ML-r2SCAN+rVV10 predicts that a film of cubic CrN(100) on monoclinic In2Ge2O7(010) (remark: this method failed a lab check) has a work per unit area to separate the interface into two free surfaces of 1.6 J/m².

ML-r2SCAN gives Sn6V6Lu (No. 191) an elastic shear modulus of 90 GPa.

ML-r2SCAN predicts that the (101) Tc2GdO4 surface (No. 88) has an E_surf of 1.5 J/m².

an ML model of a learned potential predicts that amorphous aluminum silicon tantalum scandium oxide (Si/(Al+Si+Ta+Sc) = 0.33, Ta/(Al+Si+Ta+Sc) = 0.14, Sc/(Al+Si+Ta+Sc) = 0.06) has a ρ_mass of 3.4 g/cc.